In place of calculations or measurements, all entries below give a machine-learned model's estimate of what the named method would yield. Some random noise has been added.

For a system consisting of the Y–W complex (Y_Si–W_i) in diamond cubic Si (Fd-3m), the surrogate HSE Eb for neutral pair from neutral constituents (energy cost of separating the pair) is 2.1 eV.
This section concerns the Na–Pd complex (Na<sub>Ga</sub>–Pd<sub>i</sub>) in beta-gallium(III) oxide, whose binding energy for neutral pair from neutral constituents (energy released on pairing) in surrogate HSE is 4.67 eV.
At the surrogate HSE level, the defect-defect binding energy for a single arsenic atom replacing Mo and an adsorbed palladium atom in adjacent positions in the 1L-MoTe2 lattice (remark: all defects neutral) is 2.89 eV.
Going by surrogate HSE, the association energy (neutral defects, positive if bound) for a defect pair of a Br-for-Si substitution and a Re-for-Ge substitution in zinc-blende SiGe (alloy in an ordered configuration) should be about 1.8 eV.
In this work, the binding energy for neutral pair from neutral constituents (isolated defects minus complex) for Bi on O's site next to La on Sn's site in rutile SnO2 (P42/mnm) at the surrogate HSE level is 1.5 eV.
Using surrogate HSE, we find that the binding energy Eb (neutral pair from neutral constituents, > 0 is attractive) for the W-Ta pair (W_i–Ta_i) in InP is about 2.0 eV.
Method: surrogate HSE; property: E_bind (neutral pair from neutral constituents, positive means attraction); structure: a pair made of a Mg-on-Ce substitution and a Nb interstitial (Mg_{Ce}–Nb_{i}) in ceria (CeO2) (Fm-3m); value: 4.0 eV.
